Learned estimates of DFT results for real and hypothetical materials.

When I vacancy in Ag3OI (Pm-3m) is calculated with ML-HSE06 (remark: further charges may be stable), the transition level above valence band (0/-1) is 1.02 eV.